Estimated by a model fitted to DFT

Task: estimate the ML-HSE06 result for the Ge-C pair (Ge(Ga)–C(i)) in wurtzite GaN (remark: shallow levels aren't counted).
Answer: charge-state transition level (+/0) referenced to the VBM 2.32 eV

Q: What does estimated HSE06 give for the Nb-P pair (Nb(Si)–P(O)) in α-quartz SiO2 (P3_221) (remark: shallow levels aren't counted)?
A: The charge-state transition level (2+/+) referenced to the VBM is 1.85 eV.

Task: estimate the ML-HSE06 result for a gallium–zinc divacancy (V(Ga)–V(Zn)) in InGaZnO4 (P2/m) (chemically ordered alloy) (remark: shallow levels aren't counted).
Answer: charge-state transition level (−/2−) referenced to the VBM 1.55 eV

Q: What does ML-HSE06 give for the C-N pair (C(i)–N(i)) in zinc blende GaAs (F-43m) (remark: shallow levels aren't counted)?
A: The acceptor ionization energy (0/−) is 0.79 eV.

Q: What does surrogate HSE06 give for the Re-Zn pair (Re(Al)–Zn(Al)) in wurtzite AlN (remark: shallow levels aren't counted)?
A: The acceptor ionization energy (0/−) is 3.85 eV.

Task: estimate the ML-predicted HSE06 result for Ti on Cu's site next to Ti on Cu's site in Cu2O (Pn-3m) (remark: shallow levels aren't counted).
Answer: charge-state transition level (+/0) referenced to the VBM 1.35 eV

Task: estimate the ML-predicted HSE06 result for the As-Ga pair (As(O)–Ga(Zr)) in monoclinic ZrO2 (remark: shallow levels aren't counted).
Answer: charge-state transition level (4+/2+) referenced to the VBM 2.06 eV

Task: estimate the ML-estimated HSE06 result for the P-C pair (P(Te)–C(i)) in ZnTe (F-43m) (remark: shallow levels aren't counted).
Answer: charge-state transition level (+/−) referenced to the VBM 0.85 eV